Rough figures, taken from calculations and perturbed at random

4H-SiC (P63mc), Ga on Si's site next to P on C's site
functional: approximate hybrid DFT (HSE06)
association energy (isolated defects minus complex) for Ga(Si)^{-1} + P(C)^{+1} -> (Ga(Si)–P(C))^{0}: 0.3 eV

AlAs (F-43m), Ti migration by the vacancy mechanism, zinc-blende, on Al's site, paired with a vacancy of Al, charge -2
functional: approximate hybrid DFT (HSE06)
ΔEm for 3D migration: 1.73 eV

GaSb, interstitial hydrogen atom
functional: approximate hybrid DFT (HSE06)
remark: the host may rearrange around H_i(-1)
transition level ε(+1/-1) measured from the VBM: 0.29 eV

wurtzite GaN (P63mc), As on N's site next to Cd on Ga's site
functional: approximate hybrid DFT (HSE06)
remark: As_N–Cd_Ga can rearrange into a lower defect
association energy (isolated defects minus complex) for neutral defects: 0.84 eV

monoclinic HfO2 (P21/c), substitutional barium impurity at the hafnium site adjacent to a substitutional carbon impurity at the oxygen site
functional: approximate hybrid DFT (HSE06)
remark: Ba_Hf–C_O(-2) has rearranged away from the named sites; the host may rearrange around Ba_Hf–C_O(-2)
transition level ε(-2/-4) measured down from the CBM: 1.18 eV

AsGa, substitutional sulfur impurity at the arsenic site adjacent to a substitutional selenium impurity at the arsenic site
functional: approximate hybrid DFT (HSE06)
association energy (isolated defects minus complex) for S(As)^{+1} + Se(As)^{+1} -> (S(As)–Se(As))^{+2}: 0.07 eV

CaF2 (Fm-3m), Co migration by the interstitial mechanism, fluorite-type, charge +1, unpaired electrons: 2
functional: approximate DFT (r2SCAN)
ΔEm for 3D migration: 1.53 eV

Si, antimony at a substitutional site adjacent to an interstitial nitrogen atom
functional: approximate hybrid DFT (HSE06)
association energy (isolated defects minus complex) for Sb(Si)^{+1} + N(i)^{-1} -> (Sb(Si)–N(i))^{0}: 0.14 eV

monoclinic HfO4Zr (Pc), substitutional nitrogen impurity at the oxygen site adjacent to a substitutional scandium impurity at the hafnium site, ordered alloy phase
functional: approximate hybrid DFT (HSE06)
transition level ε(0/-2) measured from the VBM: 2.27 eV

α-Al2O3, substitutional carbon impurity at the oxygen site adjacent to a substitutional hafnium impurity at the aluminum site
functional: approximate hybrid DFT (HSE06)
transition level ε(0/-1) measured from the VBM: 4.78 eV

ZrO2 (P42/nmc), B migration by the interstitial mechanism, tetragonal, charge +3
functional: approximate DFT (r2SCAN)
remark: With this defect the whole of the smaller supercell can distort from the tetragonal structure, and fall in r2SCAN by 0.2 eV
energy barrier for migration within the (0 0 1) plane: 1.75 eV

anatase O2Ti (I41/amd), substitutional fluorine impurity at the oxygen site adjacent to a substitutional magnesium impurity at the titanium site
functional: approximate hybrid DFT (HSE06)
association energy (isolated defects minus complex) for Fermi energy at mid-gap: 0.48 eV

monoclinic GaInO4Zn (P2/m), substitutional magnesium impurity at the zinc site adjacent to a substitutional nitrogen impurity at the oxygen site, ordered alloy phase
functional: approximate hybrid DFT (HSE06)
association energy (isolated defects minus complex) for Mg(Zn)^{0} + N(O)^{0} -> (Mg(Zn)–N(O))^{0}: -0.32 eV

hexagonal La2O3, substitutional aluminum impurity at the lanthanum site adjacent to a substitutional strontium impurity at the lanthanum site
functional: approximate hybrid DFT (HSE06)
remark: the host may rearrange around Al_La–Sr_La(+1); the host may rearrange around Sr_La(+1)
association energy (isolated defects minus complex) for Fermi level at the host's own trapped hole's level: 0.52 eV

tetragonal O3SrTi, substitutional fluorine impurity at the oxygen site adjacent to a substitutional sodium impurity at the strontium site
functional: approximate hybrid DFT (HSE06)
remark: sensitive to the host's soft mode; the perfect host can distort, which the reference lacks
association energy (isolated defects minus complex) for neutral defects: 2.94 eV

ZnTe (F-43m), Al migration by the interstitial mechanism, zinc-blende, charge +3
functional: approximate hybrid DFT (HSE06)
remark: In r2SCAN a form with the displaced host atom further from the guest, or the host further rearranged, lies up to 0.5 eV below the lowest compact form
ΔEm for 3D migration: 1.74 eV

AlN, interstitial boron (B(i)) diffusion, singly negative, unpaired electrons: 2
functional: approximate DFT (r2SCAN)
remark: If the spin changes on the way, to 0 unpaired electrons, the barrier in r2SCAN could be as low as 0.70 eV; In HSE06 the form with 0 unpaired electrons is 0.08 eV lower, and its own barrier is 0.64 eV
energy barrier for migration within the (0 0 1) plane: 1.6 eV

α-quartz O2Si, substitutional arsenic impurity at the silicon site adjacent to a substitutional sulfur impurity at the oxygen site
functional: approximate hybrid DFT (HSE06)
transition level ε(0/-1) measured down from the CBM: 3.6 eV

cubic O3Y2 (Ia-3), substitutional calcium impurity at the yttrium site adjacent to a substitutional nitrogen impurity at the oxygen site
functional: approximate hybrid DFT (HSE06)
transition level ε(+1/-1) measured from the VBM: 2.59 eV

rutile GeO2 (P42/mnm), substitutional aluminum impurity at the germanium site adjacent to an interstitial hydrogen atom
functional: approximate hybrid DFT (HSE06)
association energy (isolated defects minus complex) for Fermi energy at mid-gap: 0.99 eV

C (Fd-3m), P on C's site next to Sn on C's site
functional: approximate hybrid DFT (HSE06)
remark: P_C–Sn_C(-1) may not be converged
association energy (isolated defects minus complex) for P(C)^{0} + Sn(C)^{0} + e⁻ -> (P(C)–Sn(C))^{-1}: -1.14 eV

wurtzite BeO, interstitial gold (Au(i)) diffusion, singly negative
functional: approximate hybrid DFT (HSE06)
remark: In r2SCAN a form with the displaced host atom further from the guest, or the host further rearranged, lies up to 0.3 eV below the lowest compact form
energy barrier for migration within the (0 0 1) plane: 1.34 eV

monoclinic Ga2O3, substitutional aluminum impurity at the gallium site adjacent to a substitutional magnesium impurity at the gallium site
functional: approximate hybrid DFT (HSE06)
association energy (isolated defects minus complex) for Al(Ga)^{0} + Mg(Ga)^{-1} -> (Al(Ga)–Mg(Ga))^{-1}: 0.07 eV

cassiterite (O2Sn), substitutional niobium impurity at the tin site adjacent to a tin vacancy
functional: approximate hybrid DFT (HSE06)
remark: the host may rearrange around Nb_Sn–v_Sn(0); Nb_Sn–v_Sn can rearrange into a lower defect; the host may rearrange around v_Sn(-1); v_Sn can rearrange into a lower defect
association energy (isolated defects minus complex) for Nb(Sn)^{+1} + V(Sn)^{-1} -> (Nb(Sn)–V(Sn))^{0}: 2.03 eV